Q: What does ML-DFT-r2SCAN give for monoclinic C5Zr4 in C2/m?
A: The intrinsic resistivity at 300 K is 34.3 uOhm cm.

Task: estimate the ML-DFT-r2SCAN result for tetragonal Cu2Rh5Sm in I4/mmm.
Answer: intrinsic resistivity at 300 K 27.3 uOhm cm

Q: What does ML-PBEsol with spin–orbit coupling give for Li2GeTe3 in Imm2?
A: The intrinsic resistivity at 300 K is 62 uOhm cm.

Task: estimate the ML-DFT-PBEsol result for trigonal Ba2PtRh in P-3m1.
Answer: intrinsic resistivity at 300 K 31.3 uOhm cm

Task: estimate the ML-DFT-r2SCAN result for hexagonal HgLuRh in P-62m.
Answer: intrinsic resistivity at 300 K 38.6 uOhm cm

Q: What does ML-DFT-r2SCAN give for Hf6Zr5Ti9Te20 in Pnc2?
A: The intrinsic resistivity at 300 K is 94 uOhm cm.

Q: What does ML-DFT-r2SCAN give for WB6C6N6 in R-3?
A: The intrinsic resistivity at 300 K is 16.0 uOhm cm.

Task: estimate the ML-DFT-r2SCAN result for rhombohedral BrClOPa in R3m.
Answer: intrinsic resistivity at 300 K 99 uOhm cm

Task: estimate the ML-DFT-r2SCAN result for tetragonal Au2PrSi2 in I4/mmm.
Answer: intrinsic resistivity at 300 K 15.9 uOhm cm

Q: What does ML-DFT-r2SCAN give for Ti3MoC4 in Cmmm?
A: The intrinsic resistivity at 300 K is 29.6 uOhm cm.

Q: What does ML-PBEsol with spin–orbit coupling give for rhombohedral AlB2C7Ta9 in R3?
A: The intrinsic resistivity at 300 K is 56 uOhm cm.

Task: estimate the ML-DFT-PBEsol result for monoclinic Mo2Nb9RhTa3 in C2/c.
Answer: intrinsic resistivity at 300 K 19.8 uOhm cm